Estimates, from a fitted model

# ML-estimated coefficient of linear thermal expansion [10⁻⁶/K]; ML-estimated formation enthalpy [eV per atom]; ML-estimated bulk modulus [GPa]
Mg0.94Cd0.06SiSb2 (Pna21): 4.4, -0.16, 51
Mn2N: 18.0, -0.38, 144
Nd2Ge2O7: 8.2, -2.90, 133
Mg0.05Ni0.95O: 11.2, -1.32, 191
Ag3Yb2BO6: 7.7, -2.21, 116
MgCa3Se4: 15.3, -2.08, 52
Ge2MnSc6: 11.8, -0.64, 80
Bi4La2Ba3O12: 14.0, -2.39, 63